Neural-network predictions for possibly hypothetical materials (not first-principles results)

Calculations on V₆CrIr (P3m1) with ML-r2SCAN meta-GGA yield a density of electronic states at εF of 0.699 per eV per atom.
With ML-r2SCAN+rVV10 shifted to the HSE06 gap, we obtain for NbBrCl₃ (P1) a direct-transition absorption onset at α = 10 × 10⁴ cm⁻¹ of 2.67 eV.
Calculations on Ca3Ga3Ge2 (Cmcm) with ML-r2SCAN meta-GGA yield a volume-specific absorption cross-section σ_abs/V of a small sphere in H₂O (700–1350 nm) of 5.71 μm²/μm³.
With ML-r2SCAN+rVV10, we obtain for LaF3 (Pm-3m) an average volume per atom of 19.3 Å³ per atom.
Calculations on Y₃InCuPd₄Rh₂ (F4̄3m) with ML-r2SCAN meta-GGA yield a spin polarisation P(EF) of -5 %.
Calculations on cubic CsH (100) grown on rhombohedral NaYS₂ (101̄4), lattice match 4 with ML-r2SCAN+rVV10 yield a shortest interfacial contact distance of 2.24 Å.
With ML-r2SCAN+SOC, we obtain for K₃GeTi₃O₉F (C2/m) a linear spin-splitting coefficient of the conduction band of 0.0000 eV Å.
With ML-r2SCAN meta-GGA, we obtain for MgZnS₂ (Pna2₁) (temp. 300 K) a percentage contribution of four-phonon processes to the scattering of heat-carrying phonons of 9.2.
Calculations on NiPd₆Au (P4/mmm) with ML-r2SCAN meta-GGA yield an absorptive part of the interband relative permittivity at 1.5 eV of 27.7.
With ML-r2SCAN shifted to the HSE06 gap, we obtain for Ag₈OF₆ (R3̄) a n (E ∥ c, λ = 589 nm) of 2.49.
Calculations on Nb2AlB6 (P6/mmm) with ML-r2SCAN meta-GGA yield a mass density of 5.66 g/cc.
Calculations on FrRb₃Fe₄Te₈ (P2₁) with ML-r2SCAN+rVV10 and HSE06 yield a sum of IR intensities of 1253 km/mol.